monoclinic Ba2 Ca1 F14 Fe2 Hg1 (C2/c) by ML-r2SCAN+U and HSE06 -> strongest infrared line 429 cm-1
Ba2AgGaO4 (P4/mmm) by ML-r²SCAN -> strongest infrared line 322 cm-1
orthorhombic Al4 O18 Tb4 Ti3 (Fdd2) by ML-r²SCAN -> strongest infrared line 472 cm-1
orthorhombic F6 Rb2 U1 (Cmcm) by ML-r2SCAN+U and HSE06 -> strongest infrared line 339 cm-1
triclinic Ge1 S2 Si1 (P1̄) by ML-r²SCAN -> strongest infrared line 392 cm-1
orthorhombic Ba1 La1 O5 Sb1 (Pnma) by ML-r²SCAN -> strongest infrared line 342 cm-1
KIn5S8 (C2/m) by ML-r²SCAN -> strongest infrared line 200 cm-1
orthorhombic Co1 F3 (Pnma) by ML-r2SCAN+U and HSE06 -> strongest infrared line 533 cm-1
orthorhombic Lu2 O5 Sr2 (Pnma) by ML-r²SCAN -> strongest infrared line 273 cm-1
tetragonal Bi2 Cl1 Cr1 O4 (P4/mmm) by ML-r²SCAN -> strongest infrared line 349 cm-1
tetragonal O1 Sb2 Sr4 (I4/mmm) by ML-r²SCAN -> strongest infrared line 271 cm-1
trigonal Ga5 Gd3 Pd1 S14 (P321) by ML-r²SCAN -> strongest infrared line 276 cm-1